Values estimated by a neural network for known or invented materials:

Ba8Bi2Sn in C2/m | ML-DFT (r2SCAN) | G 9.2 GPa
chromium gallium germanide (Cr15Ga2Ge) in #164 | ML-DFT (PBEsol) | G 125 GPa
barium strontium calcium oxide (BaSrCa2O4) in #123 | ML-DFT (r2SCAN) | G 54 GPa
Y4Tl2NiSb2Se7 in #113 | ML-r2SCAN+rVV10 | G 29.7 GPa
intermetallic Ti6NbRh5 in #71 | ML-DFT (r2SCAN) | G 66 GPa
magnesium chromium oxide (Mg2Cr3O5) in #36 | ML-DFT (r2SCAN) | G 73 GPa
Ge2ON2 in #148 | ML-DFT (r2SCAN) | G 46.5 GPa
Y2FeIr4B4 in Pmn21 | ML-DFT (r2SCAN) | G 117 GPa
hafnium nitride (Hf3N2) in #71 | ML-DFT (r2SCAN) | G 122 GPa
Ag5AuTe4 in C2/m | ML-DFT (r2SCAN) | G 11.5 GPa
LiAlC in R-3m | ML-DFT (r2SCAN) | G 107 GPa
Hf2Zr2C3Cl2 in R-3m | ML-r2SCAN+D4 | G 44.0 GPa